# A fitted model's guesses

At the ML-TASK level, CaZn3SiS5 (#31) shows a predicted energy band gap of 3.07 eV.